amorphous Si26Ge4Te62Se8 was studied in ML-hybrid DFT (HSE06) (remark: a learned potential made the glass), where its predicted band gap excluding tail states equals 1.7 eV.

Within ML-r²SCAN+rVV10, (N2H5)(AlF4) (space group C2/c) is found to have a m_e* of 0.6 m₀.